Estimates, from a fitted model

For each compound: ML-estimated melting point [kelvins]; ML-estimated θ_D [K]; ML-estimated volume per atom [Å³]; ML-estimated linear thermal expansion coefficient [10⁻⁶/K]; ML-estimated elastic modulus E [GPa]
Ti2Rh3Pb2: 1493 261 17.03 11.3 140
tetragonal BeCu2SnSe4 (#121): 1165 274 21.3 9.5 75
Sc2Cd2Si3Ni14: 1528 398 12.58 12.4 200
Zr2In3Ag3Se8S2: 1146 183 24.7 9.8 45
orthorhombic F3OAs (#33): 354 238 14.13 23.1 28
Ce3Sb5: 1707 210 29.4 14.8 90
Na0.1Cu1.83Mg0.98Si1.03Se4: 1189 257 22.1 10.2 61
Y2SeO2: 2341 415 17.14 10.1 160
Y5Os24: 2732 300 16.57 6.1 290
cubic CeAg3Br6 (#225): 788 131 29.3 23.1 22
BaTlI3: 774 106 42.7 30.3 21
Ba0.25Sr0.75NiF4: 1370 363 13.44 16.8 80
Na5Te3: 1133 201 29.8 30.5 29
H10C18Se4NO6F3: 526 233 12.22 25.8 15
ZrPbI6: 806 106 41.3 26.8 18
K2ScBr5: 879 157 33.2 30.3 20
GaAg(PS3)2: 910 234 20.8 14.0 43
MgTeO4: 1621 574 10.98 6.7 220
thulium sesquitelluride: 1809 190 32.7 11.9 58
Rb2Sn(AsSe3)2: 761 160 30.0 26.8 27
MnBaSb: 1464 198 30.8 17.0 54
VBr3O: 392 139 26.8 28.5 16
IN: 346 120 27.8 43.2 16
Cu2Ge: 939 317 13.33 19.3 110
tetragonal Sm5W3 (#140): 1467 166 25.5 9.7 66
TaCo2Sb: 1696 300 14.36 10.4 190
K9SbTe6: 981 145 40.1 32.0 18
iron monoantimonide: 1295 315 17.70 15.3 140
V4S7: 1413 394 16.72 14.9 100
Li9Hf3Se3N5: 1575 428 12.95 15.3 150
Cd2Pt5: 1558 235 16.00 10.7 170
Nd3BSO5: 2024 363 15.47 9.5 130